Estimated by a model fitted to DFT

formula  symmetry  case  functional  remark  result
polar orthorhombic HfO2  -  substitutional P on the Hf site directly beside the Te-on-O substitution  ML-predicted HSE06  -  Fermi-level-dependent binding energy at the host's own trapped hole's level 0.71 eV
sapphire (Al2O3)  -  Ti substituting for Al paired with In substituting for Al at nearest-neighbour distance  ML-predicted HSE06  shallow levels aren't counted  transition level above valence band (-1/-3) 7.97 eV
4H-SiC  -  Cl-on-Si substitution next to the Cd_C substitutional defect  ML-estimated HSE06  shallow levels aren't counted  location of ε(+3/+2) above the valence band edge 0.1 eV
SiO2  P3221  Pt migration by the interstitial mechanism, α-quartz, charge +1  ML-estimated HSE06  -  migration barrier 0.6 eV